Estimated by a model fitted to DFT

- AgMg(110) on a graphite-structured carbon(0001) substrate: estimated r2SCAN+rVV10 (remark: this method failed its lab check) work of separation W_sep 0.36 J/m^2
- I-42m Cu2CdGeTe4(103) on R3m GeTe(11-20): estimated r2SCAN+rVV10 work of separation W_sep 0.41 J/m^2
- titanium(0001) on an O-terminated PdCoO2(0001) substrate: estimated r2SCAN+rVV10 (remark: this method has passed no lab check, and failed one on pairs that react) work of separation W_sep 6.94 J/m^2
- cubic neodymium monoselenide (100)/hexagonal PtSn(10-10) interface: estimated r2SCAN+rVV10 work of separation W_sep 1.5 J/m^2
- cubic cobalt disilicide (110)/CsCl-type thorium monotelluride (110) interface: estimated r2SCAN+rVV10 work of separation W_sep 2.54 J/m^2
- titanium nitride (001) on a SrVO3(110) substrate: estimated r2SCAN+rVV10 (remark: this method has passed no lab check, and failed one on pairs that react) work of separation W_sep 1.32 J/m^2
- tetragonal Cu2ZnSiTe4(110)/orthorhombic scandium(III) telluride (001) interface: estimated r2SCAN+rVV10 work of separation W_sep 0.68 J/m^2
- hexagonal ZrNi3(0001)/fcc rhodium(100) interface: estimated r2SCAN+rVV10 work of separation W_sep 4.92 J/m^2
- C15 HfMo2(110)/cubic copper niobium sulfide (110) interface: estimated r2SCAN+rVV10 (remark: this method failed a lab check: work of separation) work of separation W_sep 3.03 J/m^2
- orthorhombic Ag2BaSnSe4(010)/tetragonal platinum(II) sulfide (101) interface: estimated r2SCAN+rVV10 work of separation W_sep 0.86 J/m^2
- tetragonal SrGa4(103)/hexagonal Y5Ge3(10-10) interface: estimated r2SCAN+rVV10 work of separation W_sep 1.85 J/m^2
- tetragonal Hf3Si2(100)/orthorhombic germanium selenide (100) interface: estimated r2SCAN+rVV10 (remark: this method failed a lab check: work of separation) work of separation W_sep 2.49 J/m^2
- tetragonal magnesium fluoride (101)/cubic lithium antimonide (100) interface: estimated r2SCAN+rVV10 work of separation W_sep 0.72 J/m^2
- rhombohedral nickel carbide (10-14)/β′-TaRu(101) interface: estimated r2SCAN+rVV10 work of separation W_sep 4.48 J/m^2
- molybdenum(110) on an Al2SiO5(101) substrate: estimated r2SCAN+rVV10 (remark: this method failed a lab check: a work of adhesion's change between two substrates) work of separation W_sep 1.41 J/m^2
- orthorhombic Pd3B(110)/cubic lanthanum monosulfide (100) interface: estimated r2SCAN+rVV10 work of separation W_sep 2.2 J/m^2
- P21/c Mg3P2O8(011) on P21 HfZrO4(102) [ferroelectric hafnia (210)]: estimated r2SCAN+rVV10 work of separation W_sep 1.24 J/m^2
- Fd-3m HfMo2(100) on Im-3m Ta(100): estimated r2SCAN+rVV10 work of separation W_sep 5.23 J/m^2
- cubic titanium nitride (100)/rhombohedral potassium lanthanum sulfide (10-14) interface: estimated r2SCAN+rVV10 (remark: this method failed a lab check: work of separation) work of separation W_sep 0.6 J/m^2
- trigonal zirconium ditelluride (0001)/grossite calcium dialuminate (100) interface: estimated r2SCAN+rVV10 (remark: this method failed a lab check: work of separation) work of separation W_sep 0.31 J/m^2
- tetragonal lanthanum oxychloride (001)/hexagonal InGaO3(11-20) interface: estimated r2SCAN+rVV10 work of separation W_sep 0.67 J/m^2
- tetragonal BaNb4O6(001)/hexagonal ruthenium(10-11) interface: estimated r2SCAN+rVV10 work of separation W_sep 2.28 J/m^2
- Pnma Ru2Si(001) on Fm-3m NbC(100): estimated r2SCAN+rVV10 work of separation W_sep 2.97 J/m^2
- Pnma IrSi(101) on P6/mmm HfB2(0001): estimated r2SCAN+rVV10 work of separation W_sep 5.18 J/m^2